Learned estimates of DFT results for materials that may not exist (not simulated directly)

Task: estimate the ML-r²SCAN+rVV10 shifted to the HSE06 gap result for monoclinic BiS2 [#12].
Answer: RI (long-wavelength limit) 3.24

Task: estimate the ML-r2SCAN meta-GGA result for orthorhombic Nb4MoAu2Si [#44].
Answer: interband ε2 at 1.5 eV 35.4

Task: estimate the ML-r²SCAN+rVV10 result for orthorhombic K2Ni3Te4 [#69].
Answer: effective electron mass in the c direction 0.76 m0

Task: estimate the ML-r2SCAN meta-GGA result for V6CrRh [Cmmm].
Answer: longitudinal wave velocity 6.19 km s⁻¹

Q: What does ML-r2SCAN meta-GGA give for tetragonal DyNb4C4 [#87]?
A: The C33 is 462 GPa.

Q: What does ML-r2SCAN meta-GGA give for CsTh2As3 [P-3m1]?
A: The valence-band density-of-states effective mass is 2.71 m0.

Task: estimate the ML-r²SCAN+rVV10 result for hexagonal KScSe2 [#194].
Answer: F_vib(298 K) -30 meV/atom

Q: What does ML-r²SCAN + spin-orbit coupling give for monoclinic Ga6S7 [#11]?
A: The spin-splitting parameter α of the conduction band is 0.0000 eV Å.

Task: estimate the ML-r2SCAN meta-GGA result for tetragonal BaGaGeF [#129].
Answer: F_vib(100 K) 22.1 meV/atom

Task: estimate the ML-r2SCAN meta-GGA result for cubic Fe15Ge [#221].
Answer: centroid of the phonon DOS 214 cm-1

Task: estimate the ML-r2SCAN meta-GGA result for Zr2NiSb3 [Cm].
Answer: net magnetization 0.001 μ_B/atom

Q: What does ML-r²SCAN with HSE06 band edges give for the AlN(000-1)/YPd3 interface (remark: this method failed a lab check)?
A: The Schottky barrier to the valence band is 3.10 eV.

Q: What does ML-r2SCAN meta-GGA give for monoclinic Sc6MoW2 [#12]?
A: The cohesion energy is 5.03 eV per atom.

Q: What does ML-r²SCAN shifted to the HSE06 gap give for triclinic GdCr2O6 [#2]?
A: The direct optical absorption onset E_onset at 1 μm⁻¹ is 2.29 eV.

Q: What does ML-r2SCAN meta-GGA give for monoclinic Be2Ge2As3P [#5]?
A: The predicted derivative of the smallest direct gap with respect to ln V is 1.52 eV.

Q: What does ML-r2SCAN meta-GGA give for orthorhombic Ag3AlI4 [#63]?
A: The predicted lowest direct bandgap is 1.84 eV.